Machine-learning estimates, not calculations

[estimated r²SCAN+rVV10] B-terminated Mo2B(001) (CuAl2 structure)/Pt(111) interface (remark: this method has passed no lab check, and failed one on pairs that react): separation work = 4.65 J/m²
[estimated r²SCAN+rVV10] trigonal Sb2Te(0001)/cubic TaC(100): ideal work of separation (W_sep) = 0.76 J/m²
[estimated r²SCAN+rVV10] P42/mnm Ti2N(111) on I-4 ZnGa2Se4(100) (remark: this method failed a lab check: work of separation): ideal work of separation (W_sep) = 2.01 J/m²
[estimated r²SCAN+rVV10] hexagonal Co(0001)/α2-Ti3Al(10-10): ideal work of separation (W_sep) = 4.53 J/m²
[estimated r²SCAN+rVV10] Fd-3m C(111) on P63/mmc BaAgSb(10-12): ideal work of separation (W_sep) = 0.73 J/m²
[estimated r²SCAN+rVV10] Fm-3m Al(110) on P6422 TaSi2(10-11): ideal work of separation (W_sep) = 2.38 J/m²
[estimated r²SCAN+rVV10] R-3m NiCl2(0001) on Ia-3 In2O3(110): ideal work of separation (W_sep) = 0.33 J/m²
[estimated r²SCAN+rVV10] cubic AuZn(110)/hexagonal NiSb(10-11): ideal work of separation (W_sep) = 2.27 J/m²
[estimated r²SCAN+rVV10] orthorhombic Ti6Ge5(010)/ferroelectric orthorhombic ZrO2(100) (remark: this method failed a lab check: work of separation): ideal work of separation (W_sep) = 1.81 J/m²
[estimated r²SCAN+rVV10] fcc Al(110)/orthorhombic Ag2SO4(011) (remark: this method failed a lab check: work of separation): ideal work of separation (W_sep) = 1.81 J/m²
[estimated r²SCAN+rVV10] cubic LaPb3(110)/monoclinic Nb2Se3(10-1): ideal work of separation (W_sep) = 1.02 J/m²
[estimated r²SCAN+rVV10] cubic ZnSe2(110)/cubic MgSe2(110): ideal work of separation (W_sep) = 1.44 J/m²
[estimated r²SCAN+rVV10] orthorhombic BaPd(010)/orthorhombic RuGa2(010) (remark: this method failed a lab check: work of separation): ideal work of separation (W_sep) = 1.73 J/m²
[estimated r²SCAN+rVV10] cubic MgTe2(110)/pyrochlore Lu2Sn2O7(110): ideal work of separation (W_sep) = 0.97 J/m²
[estimated r²SCAN+rVV10] I41md TaAs(103) on P-4m2 AlGaAs2(100) [zincblende (110)] (remark: this method failed a lab check: work of separation): ideal work of separation (W_sep) = 0.89 J/m²
[estimated r²SCAN+rVV10] C15 ScNi2(110)/orthorhombic LaRh(010): ideal work of separation (W_sep) = 2.63 J/m²
[estimated r²SCAN+rVV10] cubic TaC(100)/tetragonal Cu2HgSiTe4(001) (remark: this method failed a lab check: work of separation): ideal work of separation (W_sep) = 1.11 J/m²
[estimated r²SCAN+rVV10] orthorhombic Pd2B(110)/cubic ScPt(110): ideal work of separation (W_sep) = 2.63 J/m²
[estimated r²SCAN+rVV10] hexagonal Mg(10-10)/orthorhombic Cu3Sn(001): ideal work of separation (W_sep) = 1.69 J/m²
[estimated r²SCAN+rVV10] V(110) on Ta2Si(112) (CuAl2 structure) (remark: this method has passed no lab check, and failed one on pairs that react): separation work = 4.7 J/m²
[estimated r²SCAN+rVV10] trigonal BaMg2P2(0001)/hexagonal Si3N4(10-10): ideal work of separation (W_sep) = 2.29 J/m²
[estimated r²SCAN+rVV10] tetragonal BaS3(001)/post-perovskite CaPtO3(001): ideal work of separation (W_sep) = 0.75 J/m²
[estimated r²SCAN+rVV10] cubic Yb(111)/tetragonal Bi2O2Se(112) (remark: this method failed a lab check: work of separation): ideal work of separation (W_sep) = 1.92 J/m²
[estimated r²SCAN+rVV10] tetragonal Mo5Si3(100)/tetragonal Ba2PbO4(001) (remark: this method failed a lab check: work of separation): ideal work of separation (W_sep) = 3.1 J/m²
[estimated r²SCAN+rVV10] Fm-3m Ag(111) on I-42m Cu2CdSiTe4(110) (remark: this method failed a lab check: work of separation): ideal work of separation (W_sep) = 0.84 J/m²
[estimated r²SCAN+rVV10] orthorhombic Mo2C(010)/tetragonal MnIr(110): ideal work of separation (W_sep) = 4.37 J/m²
[estimated r²SCAN+rVV10] cubic RuAl(100)/zinc-blende AlSb(110) (remark: this method failed a lab check: work of separation): ideal work of separation (W_sep) = 3.84 J/m²
[estimated r²SCAN+rVV10] hexagonal Nb4AlC3(0001)/hexagonal Sc5Si3(0001): ideal work of separation (W_sep) = 3.97 J/m²
[estimated r²SCAN+rVV10] orthorhombic Rb2Se3(010)/tetragonal SrMoO4(001): ideal work of separation (W_sep) = 0.46 J/m²
[estimated r²SCAN+rVV10] Pm-3m UO3(100) on I4/mmm Ba3In2O6(001): ideal work of separation (W_sep) = 1.35 J/m²
[estimated r²SCAN+rVV10] MgTiO3(10−14) (ilmenite structure)/Ce(111) interface (remark: this method failed a lab check: a work of adhesion's change between two substrates): separation work = 1.74 J/m²
[estimated r²SCAN+rVV10] orthorhombic Nb3B4(001)/orthorhombic RuB2(110): ideal work of separation (W_sep) = 4.59 J/m²